Output of a DFT surrogate for possibly hypothetical materials.

When Zn(OH)2 in P-3m1 is calculated with ML-HSE06, the high-frequency dielectric constant is 2.9.
We ran ML-HSE06 on Mn3Np2Mg4Rb12S21 in No. 62 and found that its high-frequency dielectric constant is 4.3.
We ran ML-r²SCAN+U on CoScSeO6 in No. 5 and found that its high-frequency dielectric constant is 5.3.
When osmium(IV) chloride in No. 65 is calculated with ML-HSE06, the high-frequency dielectric constant is 4.3.
When MoAl2O6 in No. 1 is calculated with ML-PBEsol+U, the high-frequency dielectric constant is 4.3.
When Ag2CdSiO4 in Pmn21 is calculated with ML-r2SCAN, the electronic dielectric permittivity εel (r2SCAN meta-GGA) is 4.4.
When PtZn2Sr8S4O20 in No. 225 is calculated with ML-r2SCAN, the high-frequency dielectric constant is 3.8.
When La3Se4O12Cl in No. 186 is calculated with ML-HSE06, the high-frequency dielectric constant is 3.2.
When CdBa2S3 in No. 164 is calculated with ML-r2SCAN, the electronic dielectric permittivity εel (r2SCAN meta-GGA) is 5.3.
We ran ML-r²SCAN+U and HSE06 on SrNi2As2O8 in No. 110 and found that its high-frequency dielectric constant is 3.4.
We ran ML-r²SCANh on ZnMgGe2O6 in No. 146 and found that its high-frequency dielectric constant is 3.6.
When Zn2BSe3F in No. 62 is calculated with ML-HSE06, the high-frequency dielectric constant is 4.8.
We ran ML-HSE06 on RbAu in Pm-3m and found that its high-frequency dielectric constant is 5.8.
We ran ML-r²SCAN and HSE06 on OsFr2F6 in No. 164 and found that its high-frequency dielectric constant is 2.4.
We ran ML-r2SCAN on La3Ga5GeO14 in P3 and found that its high-frequency dielectric constant is 3.8.
When BiSr2LiS in No. 47 is calculated with ML-r2SCAN, the electronic dielectric permittivity εel (r2SCAN meta-GGA) is 7.5.
When Si2BC2P in No. 36 is calculated with ML-r2SCAN, the electronic dielectric permittivity εel (r2SCAN meta-GGA) is 7.8.
We ran ML-HSE06 on strontium tungsten oxide in No. 230 and found that its high-frequency dielectric constant is 2.8.
When TcZr15O32 in No. 1 is calculated with ML-HSE06, the high-frequency dielectric constant is 4.6.
When SnHf8Ca7O24 in No. 119 is calculated with ML-r2SCAN, the electronic dielectric permittivity εel (r2SCAN meta-GGA) is 4.3.
When C13H8I2O in Ccc2 is calculated with ML-r²SCAN and r²SCAN+rVV10, the high-frequency dielectric constant is 3.4.
When Sc2Se5O13 in No. 2 is calculated with ML-r2SCAN, the high-frequency dielectric constant is 3.7.
When NaVO3 in R3c is calculated with ML-r2SCAN, the high-frequency dielectric constant is 5.1.
When Mn3Ge11Bi4Se22 in No. 157 is calculated with ML-r²SCAN and r²SCAN+rVV10, the high-frequency dielectric constant is 14.
When Al2Ti3Ra3O12 in No. 9 is calculated with ML-HSE06, the high-frequency dielectric constant is 3.9.
When ThSrBr6 in No. 51 is calculated with ML-r²SCAN and r²SCAN+rVV10, the high-frequency dielectric constant is 4.1.
When gallium(II) oxide in No. 71 is calculated with ML-r2SCAN, the high-frequency dielectric constant is 4.5.
When HgMg2SeS2 in No. 148 is calculated with ML-HSE06, the high-frequency dielectric constant is 5.0.
We ran ML-r2SCAN on SnIn8GeSe8 in No. 82 and found that its electronic dielectric permittivity εel (r2SCAN meta-GGA) is 10.
When Cd2Sn2AsP3 in C2 is calculated with ML-r2SCAN, the electronic dielectric permittivity εel (r2SCAN meta-GGA) is 12.
We ran ML-r2SCAN on AlScCu2O4 in No. 164 and found that its high-frequency dielectric constant is 5.3.